Predictions of a model fitted to DFT for possibly hypothetical materials (not first-principles results):

Within ML-DFT (r2SCAN), crystalline OsW on a ZrO2 substrate (remark: a learned potential made the glass) is found to have a work of separation W_sep without relaxation of 3.00 J/m2.
Within ML-r2SCAN+rVV10, Hf(0001) on a LaInO3(100) substrate (remark: this method failed a lab check) is found to have a work of separation of 3.67 J/m2.